Approximate values from a learned model

Gd6Ag3OsC2O6 (P1) was studied in ML-HSE06, where its predicted band gap equals 0.00 eV. An As vacancy defect in cadmium silicon diarsenide (CdSiAs2) (I-42d) was studied in ML-HSE06 (remark: further charges may be stable), where its transition level above valence band (0/-1) equals 0.52 eV. a (010)-oriented NbV3C2 surface (Imma) was studied in ML-r2SCAN, where its work function equals 3.49 eV. Pt as a dilute alloying solute in elemental antimony (Sb) (R-3m) was studied in ML-r²SCAN+rVV10, where its heat of solution from its element equals 0.11 eV. Within ML-HSE06, SrCWO5 (Pbca) is found to have a predicted band gap of 3.32 eV. Within ML-r2SCAN, KAg2NbSe4 (Ama2) is found to have an electronic permittivity by r2SCAN of 5.40. Within ML-r2SCAN, barium yttrium niobate (Ba2YNbO6) (P4_2/m) is found to have an electronic permittivity by r2SCAN of 4.47. Within ML-r²SCAN with HSE06 band edges, a C dopant on a Sb site in Y3Cu3Sb4 (I-43d) (remark: further charges may be stable) is found to have a transition level above valence band (0/-1) of 0.06 eV. TiSi(210) (FeB structure) covered by Rh(001) was studied in ML-r²SCAN+rVV10 (remark: this method failed a lab check), where its work of separation equals 5.07 J/m². a (0001)-oriented Sc2AsTe surface (P6_3/mmc) was studied in ML-r²SCAN+rVV10, where its surface energy equals 1.23 J/m². Bi3Mn2O7 (P2_1) was studied in ML-r²SCAN+U, where its bulk modulus equals 53 GPa. Within an ML model of a dielectric-dependent hybrid + SOC, the LaLuO3/Ba0.5Sr0.5Hf0.25Ti0.75O3 interface, (001) orientation, at the in-plane lattice constant of Ba0.5Ca0.5Hf0.75Ge0.25O3 (remark: this method failed a lab check) is found to have an electron barrier from the first layer into the second of -3.36 eV. Within ML-r2SCAN, BaMgPd4Ge2 (R-3m) is found to have a plasma frequency of 5.10 eV. Within an ML model of the study of a defect (r²SCAN, against HSE06's band edges), a Nb dopant on a W site in La2WO6 (Pca2_1) (remark: further charges may be stable) is found to have a defect's formation energy in mid-gap, under the growth that favours it of 0.50 eV. Within ML-r²SCAN with HSE06 band edges, Fe3Si on AlGaN2(10-10) (remark: this method failed a lab check) is found to have an electron barrier of 1.80 eV. Within ML-r2SCAN, Ir2Ga9 (P2_1/c) is found to have a plasma frequency of 2.90 eV.